Surrogate-model predictions for known or invented materials (not calculations)

Calculations on Ta3Pb on an a-HfO2 substrate with ML-r2SCAN meta-GGA (remark: a learned potential made the glass) yield a work of adhesion W_ad for rigid separation of 0.9 J m⁻².

Calculations on NaGaAl2As2Se2 (P-4m2, tetragonal) with ML-r2SCAN meta-GGA yield a predicted VBM–CBM gap of 1.7 eV.